Machine-learning estimates, not calculations

crystal	functional	remark	work per unit area to separate the interface into two free surfaces [J m⁻²]
monoclinic Ba2ZnO3(001) covered by rhombohedral LiRhO2(10-14)	estimated r2SCAN+rVV10	-	1.24
orthorhombic Ca2Ge(100) covered by γ′-Cu3Al(001)	estimated r2SCAN+rVV10	this method failed a lab check: work of separation	1.5
tetragonal MnAl(001) covered by hexagonal NbB2(0001)	estimated r2SCAN+rVV10	-	5.21
tetragonal PbTiO3(100) covered by tetragonal LaCuOSe(102)	estimated r2SCAN+rVV10	-	1.44
Fm-3m VN(100) on P-6m2 TaN(11-20)	estimated r2SCAN+rVV10	-	3.49
cubic LaSb(100) covered by orthorhombic AuSn4(010)	estimated r2SCAN+rVV10	-	0.97
R-3c Ni3C(10-14) on Pm-3m ThTe(110)	estimated r2SCAN+rVV10	-	3.43
rhombohedral CaCN2(01-12) covered by rhombohedral SnSb2Te4(0001)	estimated r2SCAN+rVV10	-	0.31
perovskite NdScO3(100) covered by cubic AlAs(110)	estimated r2SCAN+rVV10	-	1.95
orthorhombic Sr2Ge(100) covered by MAX-phase Zr2InN(10-10)	estimated r2SCAN+rVV10	this method failed a lab check: work of separation	0.79
tetragonal Mo2B(211) covered by cubic HfRu(110)	estimated r2SCAN+rVV10	-	4.6
cubic SrHg(100) covered by cubic LaRh2(111)	estimated r2SCAN+rVV10	-	2.08
trigonal AgScSe2(10-12) covered by orthorhombic BaCl2(001)	estimated r2SCAN+rVV10	-	0.53
rhombohedral LaCuO3(11-20) covered by cubic TiN(100)	estimated r2SCAN+rVV10	-	3.64
rhombohedral LaAlO3(01-12) covered by cubic TmMg(100)	estimated r2SCAN+rVV10	this method failed a lab check: work of separation	1.73
cubic IrP3(100) covered by cubic CoAl(100)	estimated r2SCAN+rVV10	this method failed a lab check: work of separation	4.89